Machine-learning estimates (not calculations).

- film of TaB₂ on Ge(111): ML-r2SCAN with HSE06 band edges (remark: this method failed a lab check) electron Schottky barrier 0.65 eV
- film of Rh on 6H-SiC(0001): ML-r²SCAN interfacial energy -0.53 J/m2